ML estimates for known or invented materials (not calculations):

ML-r²SCAN+rVV10 run on amorphous Zn47In36Ga17 oxide (remark: a learned potential made the glass) finished: gravimetric density = 6.06 g/cm³
ML-r2SCAN run on Y2Ge3Te7 in I4mm, (001) surface finished: valence band maximum below the vacuum level = 5.11 eV
ML-r²SCAN+rVV10 with HSE06 band edges run on tetragonal GaIn3P4 in I-42m, La_P center, in the growth limit that most favours this defect (remark: further charges may be stable) finished: defect formation energy with E_F halfway between the VBM and CBM = 3.44 eV
ML-r2SCAN run on Co0.64P0.1Te0.26 glass (remark: a learned potential made the glass; the modulus is about 15% above a fully relaxed glass's) finished: Young modulus = 71 GPa